Estimates, from a fitted model

For each compound: ML-estimated melting point [K]; ML-estimated bulk modulus [GPa]; ML-estimated atomic volume Ω [Å³ per atom]; ML-estimated formation enthalpy [eV/atom]
B7Sb = 2163, 146, 9.9, -0.09
Rb2MnH9 = 572, 15.8, 13.9, -0.11
K3LaI6 = 825, 11.2, 46, -1.7
YGaI3Cl3 = 676, 14.0, 35, -1.5
VClO3 = 423, 16.5, 16.6, -1.5
ClF5 = 163, 8.1, 15.0, -0.71
Sc5S7 = 1960, 68, 21, -2.2
Ni3Sb2 (Fm-3m) = 1308, 131, 15.5, -0.27